Machine-learning estimates, not calculations

| Formula | Functional | Remark | Work of separation [J/m²] |
|---|---|---|---|
| Pm-3m FeNi3(110) on Pm-3m UO3(110) | ML-r²SCAN+rVV10 | this method failed a lab check: work of separation | 2.1 |
| Pnma Cr$_{3}$C$_{2}$(101) on Pm-3m NbO(100) | ML-r²SCAN+rVV10 | - | 4.5 |